These calculated values have been blurred a little, so none is exact

Q: What does approximate HSE06 give for substitutional Hf on the Al site directly beside a single Zn atom replacing Al in α-Al2O3 (remark: Hf_Al–Zn_Al(-2) is lower with its parts further apart; some electrons of Hf_Al(-2) may be the host's own)?
A: The binding energy with the Fermi level at the conduction band's bottom is -0.19 eV.

Q: What does approximate HSE06 give for C on the O sublattice in the first coordination shell of Sr at a site normally held by Hf in HfZrO4 [Pc] (an ordered alloy)?
A: The neutral binding energy is 4.96 eV.

Task: estimate the approximate HSE06 result for a nearest-neighbor pair of a F atom at an interstitial site and Cl substituting for O in monoclinic ZrO2 (remark: F_i(+1) can rearrange into a lower defect; F_i can rearrange into a lower defect).
Answer: binding energy associated with Cl_O(+1) + F_i(+1) → Cl_O–F_i(+2) 1.94 eV

Q: What does approximate HSE06 give for Y substituting for Al paired with a single Ga atom replacing Al at nearest-neighbour distance in wurtzite AlN?
A: The binding energy associated with Ga_Al(0) + Y_Al(+1) → Ga_Al–Y_Al(+1) is -0.03 eV.